Estimates, from a fitted model

For each compound: ML-estimated hardness [GPa]; ML-estimated formation energy [eV/atom]
ZrMnBeFeCo: 9.0, -0.26
Ni12Sc: 3.06, -0.17
Ag5Al3F14: 2.44, -2.6
Ag1.99Cu0.01Zn0.94Fe0.06SnS4: 2.11, -0.49
Ti0.5Zr0.5B2: 23.8, -1.1
Ni4SiN4: 11.7, -0.31
CZn2: 8.1, 0.15
Co3N (tricobalt nitride): 7.2, 0.03
SnPbNa2: 0.86, -0.24
Ni7Mg4: 4.66, -0.20
RbAg3O2: 1.45, -0.52
PN (phosphorus mononitride): 10.7, -0.02
LuRh3C0.92N0.08: 4.75, -0.59
Ti0.8V0.2C: 32.5, -0.9
Gd9Nb4VO26: 6.9, -3.5
NSi6: 10.2, -0.09
CoO2Tm: 6.9, -2.7
PbNd2Te2S2: 1.76, -1.6
VAlTaNbHfC5: 20.0, -0.67
CoTl3Cs8Br19: 0.67, -1.4
BiTaZr3O10: 7.9, -3.1
Pm-3m Rh3YSi: 5.8, -0.9
Nb2Te4Fe: 2.97, -0.49
Li0.03K0.97H2VO4: 1.83, -1.9
Ag3Sb0.15Sn0.85: 2.68, -0.04
Mn3YN: 9.2, -0.67
ZrTi2C3: 26.6, -1.0
SnZnK2: 0.98, -0.25
MnSi0.88Ge0.12: 11.8, -0.33
Ca0.931Mg1.861Cd0.2Al0.008: 2.25, -0.15
HgGd2S4: 2.41, -1.7
Sc2Al0.87Sn0.13C: 6.6, -0.74